* Mg2SbCr3Se8 (space group R-3m): ML-DFT-r2SCAN hole mass (in the ab plane) 1.50 m_e
* CsTlCuF6 (space group P3m1): ML-DFT-r2SCAN hole mass (in the ab plane) 12.6 m_e
* lithium yttrium borohydride (space group P-42m): ML-r²SCAN+rVV10 hole mass (in the ab plane) 4.0 m_e
* Ca3CuGeSe7 (space group P63): ML-r²SCAN+rVV10 hole mass (in the ab plane) 1.96 m_e
* sodium hexachlorohafnate (space group R-3): ML-r²SCAN+rVV10 hole mass (in the ab plane) 4.2 m_e
* AcGaNpO6 (space group P312): ML-DFT-r2SCAN hole mass (in the ab plane) 17.9 m_e
* KZn4NP2 (space group R-3m): ML-DFT-r2SCAN hole mass (in the ab plane) 0.35 m_e
* FrBrF2 (space group R-3m): ML-DFT-r2SCAN hole mass (in the ab plane) 4.9 m_e
* TlCu2SbCl6 (space group R-3): ML-r²SCAN+rVV10 hole mass (in the ab plane) 6.8 m_e
* CsBr2 (space group I4/mmm): ML-r²SCAN+rVV10 hole mass (in the ab plane) 5.1 m_e
* YCrSbO6 (space group P-31c): ML-r²SCAN+U hole mass (in the ab plane) 4.6 m_e
* FrTlAl2Cl8 (space group R-3): ML-r²SCAN+rVV10 hole mass (in the ab plane) 6.6 m_e
* Sr2MoO5 (space group I4mm): ML-DFT-r2SCAN hole mass (in the ab plane) 2.71 m_e
* Zn3PtO2F6 (space group P-3m1): ML-r²SCAN+rVV10 hole mass (in the ab plane) 3.2 m_e
* ScAl2N3 (space group P-3m1): ML-DFT-r2SCAN hole mass (in the ab plane) 0.88 m_e
* Na3Sb3ZrSe8 (space group R-3m): ML-DFT-r2SCAN hole mass (in the ab plane) 0.43 m_e